Learned estimates of DFT results for known or invented materials (not calculations).

We ran ML-DFT-r2SCAN on the Hf_O–O_Hf double antisite in PdHf2O6 (space group No. 150) (charge: 0) and found that its ΔE for site exchange of a nearby atom pair is 10.23 eV.

When the Ni_Fe–Fe_Ni double antisite in Fe3CoNiPPd9 (space group No. 129) (charge: 0) is calculated with ML-DFT-r2SCAN, the ΔE for site exchange of a nearby atom pair is 0.02 eV.

We ran ML-DFT-r2SCAN on the Fe_In–In_Fe double antisite in Fe3In2 (space group No. 166) (charge: 0) and found that its ΔE for site exchange of a nearby atom pair is 1.43 eV.

When the In_Tl–Tl_In double antisite in TlSrInO4 (space group No. 11) (charge: 0) is calculated with ML-DFT-r2SCAN, the ΔE for site exchange of a nearby atom pair is 0.11 eV.

When the Ti_Ga–Ga_Ti double antisite in TiGa3 (space group No. 225) (charge: 0) is calculated with ML-DFT-r2SCAN, the ΔE for site exchange of a nearby atom pair is 1.87 eV.

When the As_Ga–Ga_As double antisite in Ga2AsP (space group No. 115) (charge: 0) is calculated with ML-r²SCAN+rVV10, the ΔE for site exchange of a nearby atom pair is 2.80 eV.

When paired Mn-on-V and V-on-Mn antisites in VMnGe (space group No. 189) (charge: 0) is calculated with ML-DFT-r2SCAN, the ΔE for site exchange of a nearby atom pair is 0.62 eV.

We ran ML-DFT-r2SCAN on the Ge_Mn–Mn_Ge double antisite in Mn6GeO12 (space group No. 148) (charge: 0) and found that its ΔE for site exchange of a nearby atom pair is 0.76 eV.

We ran ML-DFT-r2SCAN on Au and Y on each other's sites in YZrAu2 (space group Amm2) (charge: 0) and found that its ΔE for site exchange of a nearby atom pair is 2.31 eV.

We ran ML-DFT-r2SCAN on the Ni_S–S_Ni double antisite in rhombohedral trinickel disulfide (charge: 0) and found that its ΔE for site exchange of a nearby atom pair is 5.08 eV.

When the N_O–O_N double antisite in B9H17NO6 (space group No. 4) (charge: 0) is calculated with ML-r²SCAN+rVV10, the ΔE for site exchange of a nearby atom pair is 0.89 eV.

We ran ML-r²SCAN+rVV10 on Pd and Sb on each other's sites in LaPdSb2 (space group P4/nmm) (charge: 0) and found that its ΔE for site exchange of a nearby atom pair is 1.96 eV.